Within ML-r2SCAN+rVV10, Cu₃AsH₃AuS₇ [#87] is found to have a predicted minimum direct energy gap of 0.80 eV. BeMoSiO6 [Pban] was studied in ML-DD-r2SCANH with spin-orbit coupling, where its Eg^dir − Eg (DD-r2SCANH) equals 0.023 eV. Sr₂LaOsO₆ [#14] was studied in ML-r2SCAN shifted to the HSE06 gap, where its Δn(589 nm) equals 0.060. Within ML-hybrid DFT (HSE06), CaSr₂Si₂O₇ [#139] is found to have a predicted minimum direct energy gap of 5.96 eV.